# Approximate values from a learned model for real and hypothetical materials (not calculations)

At the ML-r2SCAN with HSE06 band edges level, Na on Sb's site in Na2BaGeSb2(PO4)6 (C2/m) (in the growth that favours it most) (remark: further charges may be stable) shows a formation energy (E_F = E_g/2) of 4.67 eV.
At the ML-r2SCAN with HSE06 band edges level, substitutional In on the P site in BaCuSi2P3 (P2_1/m, monoclinic) (in the growth that favours it most) (remark: further charges may be stable) shows a formation energy (E_F = E_g/2) of 2.18 eV.